Approximate values: calculated results with some random noise added.

The table lists the approximate r2SCAN migration barrier (along [0 0 1]) for vanadium migration by the interstitial mechanism in SnO2 (P42/mnm, rutile, charge +4, unpaired electrons: 1) as about 0.55 eV.
Here the migration barrier (in all three dimensions) for Se-vacancy-assisted migration of Se-site Cl in zinc-blende ZnSe (1+ charge state) is given by approximate r2SCAN as about 2.32 eV.
The approximate r2SCAN result for the migration barrier (in all three dimensions) of N migration by the interstitial mechanism in Au (Fm-3m, fcc) is about 0.66 eV.
For In_i diffusion in cuprite Cu2O (1+ charge state), the migration barrier (in all three dimensions) expected from approximate r2SCAN is about 0.72 eV.
Approximate r2SCAN migration barrier (along [0 0 1]) for Si_i diffusion in α-quartz GeO2 (4+ charge state) (remark: The lowest form's or the saddle's largest moves, in the smaller cell and then in HSE06, add up to over 0.8 Å, so HSE06's value is less sure): about 1.77 eV.
What does approximate HSE06 give for the migration barrier (in all three dimensions) of Si migration by the vacancy mechanism in InP (F-43m, zinc-blende, on In's site, paired with a vacancy of In, charge -2)? 3.5 eV.
The entry for K_i diffusion in orthorhombic Si2N2O (1+ charge state) records the approximate HSE06 migration barrier (along [0 0 1]) as about 0.97 eV.
Estimated migration barrier (within the (0 0 1) plane) for As_i diffusion in hexagonal La2O3 (1- charge state) (remark: The lowest form's or the saddle's largest moves, in the smaller cell and then in HSE06, add up to over 0.8 Å, so HSE06's value is less sure) (approximate HSE06): 0.4 eV.
The predicted migration barrier (within the (0 1 0) plane) for In migration by the vacancy mechanism in HfO2 (Pca21, polar orthorhombic, on Hf's site, paired with a vacancy of Hf, charge -5) (remark: The guest and the vacancy have formal charges of one sign, so they may repel, and be kept together only by the definition; The r2SCAN search in 96 sites also met a path whose top is at only about 2.2 eV), using approximate HSE06, is 2.60 eV.
For Ag_i diffusion in ordered crystalline InGaZnO4 (1+ charge state), the migration barrier (along [0 1 0]) expected from approximate r2SCAN is about 0.50 eV.
